Machine-learning estimates, not calculations

I4/mmm Cs2HgO2(001) on Fm-3m MgO(100) by estimated r2SCAN+rVV10 => ideal work of separation (W_sep) 0.2 J/m²